crystal; symmetry; functional; shear modulus of elasticity [GPa]
Sc4Ni3Sb3Rh2O18; I212121, No. 24; ML-r²SCAN+U; 71
Mg3N6Te2; R-3; ML-r²SCAN+rVV10; 73
Sc4Co5Sb; R-3m, No. 166; ML-r²SCAN+D4; 76
SrZr4N6; Cmcm, No. 63; ML-r2SCAN; 109
FrRbI2; P4/mmm, No. 123; ML-r2SCAN; 5.3
Y3CuAu2; P4/mmm, No. 123; ML-r2SCAN; 36.4
Ce5Ru3Al2; R3, No. 146; ML-r2SCAN; 25.7
Cr3N2; Pnma, No. 62; ML-r2SCAN; 132
Hf2Zr3Ti5As10; P63mc, No. 186; ML-r2SCAN; 75
In2BPd2Au4; P4/m, No. 83; ML-r2SCAN; 23.1
TaPd4Ti; C2/m, No. 12; ML-r2SCAN; 59
TiCr6Si6; P6/mmm, No. 191; ML-r2SCAN; 146
Ca4Ti2AlZn15Au2; P6/mmm, No. 191; ML-r2SCAN; 41.7
ScNi6P4; P-6m2; ML-r2SCAN; 69
MoCr7; R-3m, No. 166; ML-r2SCAN; 118
Y3Pd2Al9; Immm, No. 71; ML-r2SCAN; 65